- GaAs(100)/ScGa interface: ML-r²SCAN interface energy E_int -0.37 J/m^2
- ZrNiB (011) surface [Pnma]: an ML model of the study of adsorption in HSE06+D4 (starting from r2SCAN's structures) S* adsorption energy ΔE_ads (hybrid DFT, HSE06+D4) -3.38 eV
- Co3InSnO2 [R-3m], neutral V_In center, indium-rich environment: ML-r²SCAN ΔEf 2.12 eV
- SiO2/HfO2 (amorphous, oxide dipole layer with Ce/Ta = 75/25): ML-r²SCAN (remark: a learned potential made the glass; this method failed a lab check; the HfO2 is largely crystalline) Vt shift -0.473 V